Estimates for ideal, clean interfaces

When I4/mcm CoSn2(100) on P6/mmm NbB2(0001) is calculated with ML-r²SCAN+rVV10, the W_sep is 3.07 J m⁻².